Machine-learning estimates, not calculations

Within ML-HSE06, Ag substituting for Si with a single Mg atom replacing Si as its nearest neighbour in quartz (SiO2) (space group P3221) (remark: shallow levels aren't counted) is found to have a -1/-2 level, VBM-referenced of 3.63 eV.